Estimated by a model fitted to DFT

With ML-predicted HSE06, we obtain for a nearest-neighbor pair of a Li atom at an interstitial site and interstitial C in beta-Ga2O3 (space group C2/m) a binding energy (positive if they attract) (between neutral defects) of 0.44 eV.
With ML-predicted HSE06, we obtain for the nearest-neighbour configuration of a single Al atom replacing In and Sn substituting for In in InGaZnO4 (space group P2/m) (an ordered alloy) a binding energy of the neutral pair of -0.05 eV.
Calculations on an extra Li atom between lattice sites with N on the O sublattice as its nearest neighbour in cubic Sc2O3 with ML-predicted HSE06 yield an energy released by the reaction N_O(-1) + Li_i(+1) → N_O–Li_i(0) of 0.52 eV.
With ML-estimated HSE06, we obtain for a nearest-neighbor pair of a Cr_i interstitial and Se replacing a S atom in bulk 2H-MoS2 a complex binding energy for total charge 0 of 0.01 eV.